ML estimates (not first-principles results):

We ran ML-r2SCAN+rVV10 on a-Ta0.26C0.18N0.21H0.35 (density 2.413 g/cm³) (remark: a learned potential made the glass) and found that its modulus of elasticity in tension is 211 GPa.
We ran ML-r2SCAN+rVV10 on a-La0.82Al0.18O1.5 (remark: a learned potential made the glass) and found that its modulus of elasticity in tension is 82 GPa.
We ran ML-r2SCAN+rVV10 on a-Zr0.89Y0.11O1.94 (remark: a learned potential made the glass) and found that its modulus of elasticity in tension is 138 GPa.
When amorphous silicon barium hafnium lanthanum oxynitride (Ba/(Si+Ba+Hf+La) = 0.22, Hf/(Si+Ba+Hf+La) = 0.12, La/(Si+Ba+Hf+La) = 0.09, N/(N+O) = 0.22) is calculated with ML-r2SCAN+rVV10 (remark: a learned potential made the glass), the modulus of elasticity in tension is 80 GPa.
We ran ML-r2SCAN+rVV10 on amorphous As25Te65S10 (remark: a learned potential made the glass) and found that its modulus of elasticity in tension is 18.9 GPa.
We ran ML-r2SCAN+rVV10 on amorphous La86W14 oxide (remark: a learned potential made the glass) and found that its modulus of elasticity in tension is 74 GPa.
When amorphous tantalum aluminum oxynitride (Al/(Ta+Al) = 0.36, N/(N+O) = 0.07) is calculated with ML-r2SCAN+rVV10 (remark: a learned potential made the glass), the modulus of elasticity in tension is 111 GPa.
When a-Nb0.12Bi0.06As0.13Se0.69 is calculated with ML-r2SCAN+rVV10 (remark: a learned potential made the glass), the modulus of elasticity in tension is 18.5 GPa.
When amorphous Ti66Te14Si20 is calculated with ML-r2SCAN (remark: a learned potential made the glass; the modulus is about 15% above a fully relaxed glass's), the modulus of elasticity in tension is 115 GPa.
We ran ML-r2SCAN+rVV10 on amorphous gallium silicon oxynitride (Si/(Ga+Si) = 0.11, N/(N+O) = 0.8) (remark: a learned potential made the glass) and found that its modulus of elasticity in tension is 152 GPa.
When amorphous Zr81Te19 oxide is calculated with ML-r2SCAN+rVV10 (remark: a learned potential made the glass), the modulus of elasticity in tension is 110 GPa.
When amorphous boron-hydrogen (66 at.% B and 34 at.% H, density 1.579 g/cm³) is calculated with ML-r2SCAN+rVV10 (remark: a learned potential made the glass), the modulus of elasticity in tension is 100 GPa.
We ran ML-r2SCAN+rVV10 on amorphous Si20Sb42Te38 (remark: a learned potential made the glass) and found that its modulus of elasticity in tension is 24.8 GPa.
We ran ML-r2SCAN+rVV10 on amorphous silicon boron strontium oxynitride (B/(Si+B+Sr) = 0.09, Sr/(Si+B+Sr) = 0.09, N/(N+O) = 0.35) (remark: a learned potential made the glass) and found that its modulus of elasticity in tension is 103 GPa.
We ran ML-r2SCAN on Mo0.51Ti0.27Ta0.22 metallic glass (remark: a learned potential made the glass; the modulus is about 15% above a fully relaxed glass's) and found that its modulus of elasticity in tension is 126 GPa.
When a-Zr0.38Y0.37Hf0.25O1.81 is calculated with ML-r2SCAN+rVV10 (remark: a learned potential made the glass), the modulus of elasticity in tension is 132 GPa.
When amorphous silicon-carbon-nitrogen-hydrogen (14 at.% Si, 45 at.% C, 18 at.% N and 23 at.% H, density 3.035 g/cm³) is calculated with ML-r2SCAN+rVV10 (remark: a learned potential made the glass), the modulus of elasticity in tension is 376 GPa.
When a-Te0.64La0.25B0.06Al0.05O1.82 is calculated with ML-r2SCAN+rVV10 (remark: a learned potential made the glass), the modulus of elasticity in tension is 46.6 GPa.
We ran ML-r2SCAN+rVV10 on amorphous gallium boron aluminum oxynitride (B/(Ga+B+Al) = 0.15, Al/(Ga+B+Al) = 0.03, N/(N+O) = 0.72) (remark: a learned potential made the glass) and found that its modulus of elasticity in tension is 140 GPa.
We ran ML-r2SCAN+rVV10 on a-Sb0.73Te0.12S0.15 (remark: a learned potential made the glass) and found that its modulus of elasticity in tension is 27.5 GPa.
We ran ML-r2SCAN+rVV10 on a-Al0.46Ca0.33Hf0.21O1.44 (remark: a learned potential made the glass) and found that its modulus of elasticity in tension is 108 GPa.
When a-La0.57N0.07H0.36 (density 2.044 g/cm³) is calculated with ML-r2SCAN+rVV10 (remark: a learned potential made the glass), the modulus of elasticity in tension is 42.9 GPa.
We ran ML-r2SCAN+rVV10 on a-Ge-As (40 at.% As, balance Ge) (remark: a learned potential made the glass) and found that its modulus of elasticity in tension is 56 GPa.
When a-Si0.85Ca0.15O1.85 is calculated with ML-r2SCAN+rVV10 (remark: a learned potential made the glass), the modulus of elasticity in tension is 66 GPa.
When amorphous Ni86Si12Hf2 oxide is calculated with ML-r2SCAN+rVV10 (remark: a learned potential made the glass), the modulus of elasticity in tension is 102 GPa.
We ran ML-r2SCAN on a-Mo0.23Si0.77 (remark: a learned potential made the glass; the modulus is about 15% above a fully relaxed glass's) and found that its modulus of elasticity in tension is 138 GPa.
We ran ML-r2SCAN+rVV10 on a-La0.69Hf0.27Zr0.04O1.66 (remark: a learned potential made the glass) and found that its modulus of elasticity in tension is 93 GPa.
When a-Si0.21Se0.7S0.09 is calculated with ML-r2SCAN+rVV10 (remark: a learned potential made the glass), the modulus of elasticity in tension is 11.3 GPa.
We ran ML-r2SCAN+rVV10 on amorphous Si42N45Zr13 at 2.603 g/cm³ (remark: a learned potential made the glass) and found that its modulus of elasticity in tension is 187 GPa.
When amorphous Zn51Al31Ge18 oxide is calculated with ML-r2SCAN+rVV10 (remark: a learned potential made the glass), the modulus of elasticity in tension is 100 GPa.
We ran ML-r2SCAN on amorphous Si20P43Co27Ta10 (remark: a learned potential made the glass; the modulus is about 15% above a fully relaxed glass's) and found that its modulus of elasticity in tension is 140 GPa.
When amorphous Al41Ge40P19 oxide is calculated with ML-r2SCAN+rVV10 (remark: a learned potential made the glass), the modulus of elasticity in tension is 72 GPa.